Surrogate-model predictions for known or invented materials

Calculations on a dilute Ir solute in Ni (P63/mmc) with ML-r2SCAN meta-GGA yield a heat of solution from its element of 0.10 eV.